Surrogate-model predictions

Calculations on a film of P21 HZO(001) [ferroelectric hafnia (100)] on I41/a hafnium germanate (001) with surrogate r2SCAN+rVV10 yield a W_sep of 3.1 J m⁻².
With surrogate r2SCAN+rVV10, we obtain for a film of P4/mmm iron platinum (101) on Fd-3m silicon(100) (remark: this method failed a lab check: work of separation) a W_sep of 3.1 J m⁻².
With surrogate r2SCAN+rVV10, we obtain for a film of Fm-3m lanthanum monotelluride (100) on P63/mmc titanium(10-10) a W_sep of 2.1 J m⁻².
With surrogate r2SCAN+rVV10, we obtain for a film of P4/mmm TiAlN2(110) [rock salt (100)] on P3121 tellurium(10-10) (remark: this method failed a lab check: work of separation) a W_sep of 0.8 J m⁻².